Machine-learning estimates (not calculations)

crystal  symmetry  case  functional  result
Li6Ag2PoSb2  Immm  -  ML-HSE06 + SOC  m_h* 0.21 m_e
cubic ThTaN3  -  (110) face  ML-r²SCAN  ionization energy 5.2 eV